Predictions of a model fitted to DFT (not simulated directly).

Calculations on amorphous Hf–Ca–O (20.3 at.% Hf, 19.5 at.% Ca and 60.2 at.% O) with ML-r²SCAN+rVV10 (remark: a learned potential made the glass) yield a gravimetric density of 6.40 g cm⁻³.
With ML-r²SCAN+rVV10, we obtain for amorphous Si74Ba11Al9Zr6 oxide (remark: a learned potential made the glass) a gravimetric density of 2.87 g cm⁻³.
With ML-r²SCAN+rVV10, we obtain for amorphous Sn47Hf22Zn22Al9 oxide (remark: a learned potential made the glass) a gravimetric density of 6.90 g cm⁻³.
Calculations on amorphous La–Zr–Ge–O (17.8 at.% La, 16 at.% Zr, 2.5 at.% Ge and 63.7 at.% O) with ML-r²SCAN+rVV10 (remark: a learned potential made the glass) yield a gravimetric density of 5.81 g cm⁻³.
Calculations on amorphous Si–Al–B–Mg–O (23.6 at.% Si, 6.4 at.% Al, 3.2 at.% B, 2.5 at.% Mg and 64.2 at.% O) with ML-r²SCAN+rVV10 (remark: a learned potential made the glass) yield a gravimetric density of 2.33 g cm⁻³.
With ML-r²SCAN+rVV10, we obtain for amorphous Bi57Pd43 oxide (remark: a learned potential made the glass) a gravimetric density of 7.76 g cm⁻³.
With ML-r²SCAN+rVV10, we obtain for amorphous Zn–B–Mg–O (35.3 at.% Zn, 6.8 at.% B, 6.3 at.% Mg and 51.7 at.% O) (remark: a learned potential made the glass) a gravimetric density of 4.76 g cm⁻³.
Calculations on amorphous Al45Si42Ta13 oxide with ML-r²SCAN+rVV10 (remark: a learned potential made the glass) yield a gravimetric density of 3.39 g cm⁻³.
Calculations on CuMg glass (atomic ratio Cu:Mg = 56:44) with ML-r2SCAN (remark: a learned potential made the glass) yield a gravimetric density of 4.94 g cm⁻³.
Calculations on amorphous Al–Si–Pb–O (17.3 at.% Al, 16.2 at.% Si, 4.1 at.% Pb and 62.4 at.% O) with ML-r²SCAN+rVV10 (remark: a learned potential made the glass) yield a gravimetric density of 3.32 g cm⁻³.
With ML-r²SCAN+rVV10, we obtain for amorphous Mo52Ba48 oxynitride with 12% N (remark: a learned potential made the glass) a gravimetric density of 5.25 g cm⁻³.
Calculations on amorphous InGeSeS (atomic ratio In:Ge:Se:S = 4:3:76:17) with ML-r²SCAN+rVV10 (remark: a learned potential made the glass) yield a gravimetric density of 3.98 g cm⁻³.